According to ML-HSE06 with spin–orbit coupling, In0.1875Al0.5625Ga0.25P/In0.4375Al0.1875Ga0.375P on AlAs(001) (remark: this method failed a lab check) has a hole barrier from In₀.₁₈₇₅Al₀.₅₆₂₅Ga₀.₂₅P into In₀.₄₃₇₅Al₀.₁₈₇₅Ga₀.₃₇₅P of -0.11 eV.
At the ML-HSE06 with spin–orbit coupling level, the Si₀.₄₃₇₅Ge₀.₅₆₂₅–Si₀.₃₄₃₇₅Ge₀.₆₅₆₂₅ heterointerface on a (001) Si substrate (remark: this method failed a lab check) shows a hole barrier from Si₀.₄₃₇₅Ge₀.₅₆₂₅ into Si₀.₃₄₃₇₅Ge₀.₆₅₆₂₅ of -0.10 eV.